Learned estimates of DFT results for possibly hypothetical materials (not simulated directly)

Calculations on Pr4Co3Cu3Ni9Ge (P1, no. 1) with ML-r²SCAN (remark: 4f levels left out) yield an estimated energy gap of 0.00 eV.
Calculations on KCuVO4 (Pna21, no. 33) with ML-r2SCAN+U yield an estimated energy gap of 2.08 eV.